Compound & Symmetry & Case & Functional & Remark & Result \\
\hline
Au11 Be6 Cu1 O24 & Cm & - & ML-r2SCAN+rVV10 & - & total magnetic moment per atom 0.002 μB/atom \\
As1 O4 Pr1 & P2$_{1}$/c & at 300 K & ML-r2SCAN meta-GGA & - & anharmonic phonon line width in % of frequency (heat-capacity-weighted average) 2.05 \\
BaZnGeS4 & P1 & - & ML-r2SCAN+rVV10 shifted to the HSE06 gap & - & direct contribution to the absorption coefficient at 589 nm 0.0 per μm \\
Ba1 F6 Ge2 & P$\bar{3}$1m & - & ML-r2SCAN+U & - & effective hole mass for density of states calculations 5.4 m_e \\
Ni1 O5 Zn4 & P3m1 & - & ML-r2SCAN+rVV10 & - & total magnetic moment per atom 0.001 μB/atom \\
Sr2Ca2CrO9 & C2/m & - & ML-r2SCAN meta-GGA & - & total infrared absorption intensity 7637 km/mol \\
LuNbO4 & P2/c & interstitial H & ML-HSE06 hybrid DFT & further charges may be stable & (0/+) level's depth below the conduction band minimum 1.10 eV \\
Zn3Ni & Fmmm & - & ML-r2SCAN meta-GGA & - & R(650 nm) 58.3 % \\